Surrogate-model predictions for possibly hypothetical materials:

When the (010) surface plane of triclinic Pb₃Ti₄HfO₁₆ [P-1] (from the bulk band edges) is calculated with ML-HSE, the CBM depth below vacuum is 5.50 eV.
When the (11-20) surface plane of rhombohedral GeP₂Se₆ [R3] (from the bulk band edges) is calculated with ML-r2SCAN+rVV10, the CBM depth below vacuum is 5.37 eV.
We ran ML-r²SCAN on the (1-10) surface of Ag2W2O7 [P-1] (from the bulk band edges) and found that its CBM depth below vacuum is 4.66 eV.
We ran ML-r2SCAN+rVV10 on the (010) surface of Rb6HgSe4 [Pmna] (from the bulk band edges) and found that its CBM depth below vacuum is 1.39 eV.
When the (001) surface of InBiSe4 [P21/c] (from the bulk band edges) is calculated with ML-HSE, the CBM depth below vacuum is 4.51 eV.
We ran ML-HSE on the (111) surface plane of orthorhombic MgBa₄Ge₂N₆ [Fddd] (from the bulk band edges) and found that its CBM depth below vacuum is 0.26 eV.
When the (111) surface of Pb2BeSi2O7 [P-421m] (from the bulk band edges) is calculated with ML-r²SCAN, the CBM depth below vacuum is 2.53 eV.
When the (0001) surface plane of trigonal hafnium tungstate [P-3m1] (from the bulk band edges) is calculated with ML-r2SCAN+rVV10, the CBM depth below vacuum is 5.10 eV.
We ran ML-HSE on the (110) surface plane of orthorhombic MgAs₂ [Pna2₁] (from the bulk band edges) and found that its CBM depth below vacuum is 3.35 eV.
We ran ML-HSE on the (0001) surface plane of trigonal ordered AgAlSe₁.₅S₀.₅ [P-3c1] (from the bulk band edges) and found that its CBM depth below vacuum is 3.63 eV.
When the (301) surface plane of monoclinic Sr₂SiS₄ [P2₁] (from the bulk band edges) is calculated with ML-r2SCAN+rVV10, the CBM depth below vacuum is 1.52 eV.
When the (100) surface plane of tetragonal FeBa₂Ge₂O₇ [P-42₁m] (from the bulk band edges) is calculated with ML-HSE, the CBM depth below vacuum is 1.75 eV.